Note: every value here is a machine-learned estimate of the named method's result; none was calculated or measured. Some random noise has been added.

This section concerns the Cr adatom in the first coordination shell of an added Cr atom on top of the layer in monolayer MoS2, whose neutral-pair binding energy (positive when the pair is more stable than its separate neutral parts) in ML-HSE06 is 2.99 eV.
Property: pair binding strength (energy by which the neutral pair lies below its separate neutral constituents); system: a complex of P at a site normally held by O and Bi at a site normally held by O at nearest-neighbour separation in polar orthorhombic HfO2; ML-HSE06 value: 1.4 eV.
For one Ag atom in place of a host Hf atom and Fe at an interstitial site side by side in polar orthorhombic HfO2, the neutral complex binding energy at the ML-HSE06 level of theory is 5.4 eV.
Here the binding energy (neutral pair relative to its separate neutral parts, positive if bound) for a complex of the O monovacancy and Ni on the Ga sublattice at nearest-neighbour separation in β-Ga2O3 is given by ML-HSE06 as 0.7 eV.
For a system consisting of W substituting for La with the Sc_i defect as its nearest neighbour in La2O3 (remark: all defects neutral), the ML-HSE06 defect-pair binding energy is about 2.27 eV.
Method: ML-HSE06; property: neutral binding energy (referenced to the two isolated neutral defects, positive if pairing is favoured); structure: substitutional Cu on the W site with an extra Ru atom between lattice sites as its nearest neighbour in bulk 2H-WS2; value: 3.3 eV.
The ML-HSE06 binding energy (drop in energy from two distant neutral defects to one neutral pair) for the nearest-neighbour configuration of the Pd-on-Al substitution and a single Cl atom replacing N in AlN (P63mc) is 2.9 eV.
ML-HSE06 predicts the pair binding energy (energy of the isolated neutral defects minus that of the neutral pair) for Si2N2O (Cmc21) containing Nb at an interstitial site and the Au interstitial as nearest neighbours to be 2.9 eV.
Checked the ML-HSE06 binding energy (drop in energy from two distant neutral defects to one neutral pair) for the 1NN complex of interstitial Pt with the B monovacancy in BAs and got 5.1 eV.
The ML-HSE06 number for the binding energy (drop in energy from two distant neutral defects to one neutral pair) of Bi on the C sublattice in the first coordination shell of Bi occupying one C site in SiC (F-43m) is about 0.2 eV.
Checked the ML-HSE06 binding energy (cost of moving the two defects far apart, all species neutral) for the C interstitial and C at an interstitial site in adjacent positions in the MgO (Fm-3m) lattice and got about 3.70 eV.
Going by ML-HSE06, the pair dissociation energy (energy needed to split the neutral pair into isolated neutral defects) for a defect pair in fluorite CeO2 with Al substituting for Ce next to substitutional Se on the O site should be 2.3 eV.
According to ML-HSE06, the pair stabilization energy (energy saved by combining two neutral defects into a neutral complex) for the Ti-on-La substitution in the first coordination shell of a single Cl atom replacing O in LaAlO3 equals 2.0 eV.
The ML-HSE06 prediction for the pairing energy (isolated neutral defects minus neutral pair, positive if bound) of a single Re atom replacing Al as a nearest neighbour of Mn at a site normally held by Al in θ-Al2O3 is 2.2 eV.
